Surrogate-model predictions

| Crystal | Functional | Remark | Work of separation [J/m^2] |
|---|---|---|---|
| MgBe2N2(0001) covered by AlTi4N3(0001) | ML-predicted r²SCAN+rVV10 | this method failed a lab check: work of separation | 3.61 |
| PtP2(100) covered by Y3Ge5(011) | ML-predicted r²SCAN+rVV10 | this method failed a lab check: work of separation | 1.91 |
| Fm-3m Co2FeAl(111) on Pnnm Zr2Se(100) | ML-predicted r²SCAN+rVV10 | - | 3.01 |
| BP(100) covered by CuSe2(101) | ML-predicted r²SCAN+rVV10 | this method failed a lab check: work of separation | 2.65 |
| P6/mmm YSi2(11-20) on C2/c NdNbO4(010) | ML-predicted r²SCAN+rVV10 | this method failed a lab check: work of separation | 0.92 |
| PrPt2(110) covered by Pd5B2(100) | ML-predicted r²SCAN+rVV10 | - | 3.12 |
| R-3c Ni3C(01-12) on I4/mcm Mo5Ge3(110) | ML-predicted r²SCAN+rVV10 | - | 4.17 |
| Cd(0001) covered by Ni3N(0001) | ML-predicted r²SCAN+rVV10 | - | 2.69 |
| CaAgAs(0001) covered by Ac(111) | ML-predicted r²SCAN+rVV10 | this method failed a lab check: work of separation | 1.04 |
| TiAl(101) on ThO2(110) (fluorite structure) | ML-predicted r²SCAN+rVV10 | this method failed a lab check: a work of adhesion's change between two substrates | 1.35 |
| Pm-3n W(100) on Pm-3n Mo3Si(100) | ML-predicted r²SCAN+rVV10 | - | 6.53 |
| YIr2(110) covered by Ho(10-10) | ML-predicted r²SCAN+rVV10 | - | 4.16 |
| BaO(100) covered by body-centered cubic W(110) | ML-predicted r²SCAN+rVV10 | this method failed a lab check: work of separation | 1.19 |
| Ba2ZrO4(001) covered by YB6(110) | ML-predicted r²SCAN+rVV10 | this method failed a lab check: work of separation | 1.27 |
| YCo5(10-10) covered by YB4(110) | ML-predicted r²SCAN+rVV10 | - | 4.48 |
| PtAl(110) covered by HoRh(100) | ML-predicted r²SCAN+rVV10 | - | 4.15 |
| RuAs2(010) covered by monoclinic MoO2(10-1) | ML-predicted r²SCAN+rVV10 | this method failed a lab check: work of separation | 0.93 |
| rutile-type MgF2(101)–Os(0001) interface | ML-predicted r²SCAN+rVV10 | this method failed a lab check: a work of adhesion's change between two substrates | 0.71 |
| MgTi2O5(110) covered by Pt(111) | ML-predicted r²SCAN+rVV10 | this method failed a lab check: work of separation | 1.17 |
| P42/mnm GeO2(110) on F-43m InAs(110) | ML-predicted r²SCAN+rVV10 | - | 0.92 |
| TiSi(210) covered by Os(0001) | ML-predicted r²SCAN+rVV10 | - | 4.59 |
| ZnSe(110) covered by Sr3Ti2O7(001) | ML-predicted r²SCAN+rVV10 | - | 0.67 |
| KDyS2(10-14) covered by Au(100) | ML-predicted r²SCAN+rVV10 | this method failed a lab check: work of separation | 1.02 |
| rutile-type MgF2(110)–Re(0001) interface | ML-predicted r²SCAN+rVV10 | this method failed a lab check: a work of adhesion's change between two substrates | 0.67 |